Surrogate-model predictions

- BAs [F-43m], Nb in interstitial configuration with charge +1, zinc-blende: surrogate r2SCAN migration barrier 1.9 eV